Machine-learning estimates, not calculations

θ-Al2O3, C at an interstitial site complexed with Li incorporated on the Al sublattice (C_i–Li_Al) | ML-HSE06 (remark: shallow levels aren't counted) | E(+/0) - E_VBM: 1.46 eV
monoclinic ZrO2 (P21/c, no. 14), interstitial O complexed with Ca incorporated on the Zr sublattice (O_i–Ca_Zr) | surrogate HSE06 (remark: shallow levels aren't counted) | E(+/0) - E_VBM: 0.84 eV
baddeleyite-type HfO2, vanadium at an interstitial site complexed with Si incorporated on the Hf sublattice | ML-HSE06 (remark: shallow levels aren't counted) | E(3+/2+) - E_VBM: 2.67 eV